Estimated by a model fitted to DFT

Q: What does ML-HSE give for the complex formed by a Si dopant on a Sn site and a Ge dopant on a Sn site in rutile SnO₂ in P4₂/mnm?
A: The binding energy E_b (neutral pair from neutral constituents, positive = bound) is 0.06 eV.

Q: What does ML-estimated HSE give for the complex formed by a Na dopant on a Ge site and a Ga dopant on a Ge site in hexagonal GeO₂?
A: The binding energy E_b (neutral pair from neutral constituents, positive = bound) is 1.89 eV.

Q: What does surrogate HSE give for the complex formed by a Ti dopant on a C site and a Be dopant on a Si site in 4H-SiC?
A: The binding energy E_b (Be(Si) (q = -1) + Ti(C) (q = 0) -> (Be(Si)-Ti(C)) (q = -1), positive = bound) is 2.1 eV.

Task: estimate the ML-HSE result for the complex formed by a N dopant on a Si site and an Au dopant on a Si site in zinc-blende SiGe (ordered arrangement of the alloy atoms).
Answer: binding energy E_b (Au(Si) (q = -1) + N(Si) (q = -1) -> (Au(Si)-N(Si)) (q = -2), positive = bound) 0.47 eV

Q: What does ML-estimated HSE give for a vacancy of In next to a vacancy of In in bixbyite In2O3 in Ia-3?
A: The binding energy E_b (neutral pair from neutral constituents, positive = bound) is 1.31 eV.

Task: estimate the estimated HSE result for the complex formed by Ni in an interstitial position and an O dopant on an As site in zinc-blende GaAs in F-43m.
Answer: binding energy E_b (O(As) (q = -1) + Niᵢ (q = 0) -> (O(As)-Niᵢ) (q = -1), positive = bound) 0.65 eV

Q: What does ML-HSE give for the complex formed by a Zr dopant on a Si site and an Y dopant on a Si site in sinoite (Si₂N₂O)?
A: The binding energy E_b (Y(Si) (q = 0) + Zr(Si) (q = 0) -> (Y(Si)-Zr(Si)) (q = 0), positive = bound) is 0.44 eV.

Task: estimate the ML-predicted HSE result for the complex formed by a substitutional Te impurity and a substitutional Cl impurity in diamond-cubic Ge.
Answer: binding energy E_b (Cl(Ge) (q = -1) + Te(Ge) (q = +2) + 2 e⁻ -> (Cl(Ge)-Te(Ge)) (q = -1), positive = bound) 1.97 eV

Task: estimate the surrogate HSE result for Ca on Si's site next to Zr on Si's site in beta-Si3N4 in P63/m.
Answer: binding energy E_b (Ca(Si) (q = 0) + Zr(Si) (q = 0) -> (Ca(Si)-Zr(Si)) (q = 0), positive = bound) 0.56 eV

Q: What does ML-predicted HSE give for the complex formed by a C dopant on an O site and a C dopant on an O site in cubic Y₂O₃?
A: The binding energy E_b (C(O) (q = -2) + C(O) (q = -2) -> (C(O)-C(O)) (q = -4), positive = bound) is -1.09 eV.

Task: estimate the estimated HSE result for the complex formed by K in an interstitial position and a vacancy on the Si sublattice in alpha-quartz SiO₂ in P3₂21.
Answer: binding energy E_b (V(Si) (q = -4) + Kᵢ (q = +1) -> (V(Si)-Kᵢ) (q = -3), positive = bound) 5.21 eV

Q: What does ML-estimated HSE give for Cd on Hf's site next to Si on Hf's site in monoclinic HfO2 in P21/c?
A: The binding energy E_b (neutral pair from neutral constituents, positive = bound) is 1.04 eV.